Estimated by a model fitted to DFT

Calculations on B1 NdTe(100) on B1 CdO(100) with surrogate r²SCAN+rVV10 (remark: this method failed a lab check: work of separation) yield a work of separation of 1.52 J/m².

Calculations on orthorhombic IrSi(010) on tetragonal TiAl(001) with surrogate r²SCAN+rVV10 yield a work of separation of 4.99 J/m².

Calculations on monoclinic Ag2ZnSiO4(010) on cubic K2SnCl6(100) with surrogate r²SCAN+rVV10 yield a work of separation of 0.4 J/m².

With surrogate r²SCAN+rVV10, we obtain for face-centered cubic Pd(110) on hexagonal Nb3Se4(11-20) a work of separation of 1.83 J/m².

Calculations on tetragonal Ba2ZrO4(001) on tetragonal Ba2PbO4(001) with surrogate r²SCAN+rVV10 yield a work of separation of 1.58 J/m².

With surrogate r²SCAN+rVV10, we obtain for Pnnm RuAs2(101) on F-43m GaSb(110) a work of separation of 1.43 J/m².

Calculations on B2 PrHg(110) on tetragonal TaAs(103) with surrogate r²SCAN+rVV10 yield a work of separation of 1.88 J/m².

Calculations on Al(111) on Pt-ended PtCoO2(0001) (delafossite structure) with surrogate r²SCAN+rVV10 (remark: this method has passed no lab check, and failed one on pairs that react) yield a work of separation of 5.79 J/m².

Calculations on rhombohedral Ga2O3(10-11) on M-LiTa3O8(010) with surrogate r²SCAN+rVV10 yield a work of separation of 1.79 J/m².

With surrogate r²SCAN+rVV10, we obtain for spinel ZnCr2O4(100) on cubic InP(100) a work of separation of 2.25 J/m².

Calculations on P-6m2 LiPd(10-10) on P-6m2 NbN(10-11) with surrogate r²SCAN+rVV10 yield a work of separation of 3.36 J/m².

Calculations on hexagonal Zr3Al3C5(0001) on body-centered cubic Na(110) with surrogate r²SCAN+rVV10 yield a work of separation of 1.43 J/m².

With surrogate r²SCAN+rVV10, we obtain for cubic Ba3SnO(100) on tetragonal Ba2ZnN2(001) (remark: this method failed a lab check: work of separation) a work of separation of 0.96 J/m².

With surrogate r²SCAN+rVV10, we obtain for monoclinic Cu2SnS3(010) on monoclinic Cu2SiSe3(010) a work of separation of 1.25 J/m².

Calculations on Rh(001) on OsO2(110) (rutile structure) with surrogate r²SCAN+rVV10 (remark: this method has passed no lab check, and failed one on pairs that react) yield a work of separation of 2.64 J/m².

With surrogate r²SCAN+rVV10, we obtain for rhombohedral InSe(0001) on orthorhombic BaCu2S2(100) a work of separation of 0.53 J/m².